Properties predicted by machine learning for known or invented materials

| Compound | Symmetry | System | Functional | κ_lat without phonon-isotope scattering [W/m-K] |
|---|---|---|---|---|
| Ga4GeO8 | C2/m | at 300 K | ML-DFT (r2SCAN) | 15.4 |